AgGeBr3 (Ibam) | ML-r2SCAN+rVV10 shifted to the HSE06 gap | refractive index for 589 nm light polarised parallel to the c-axis: 2.36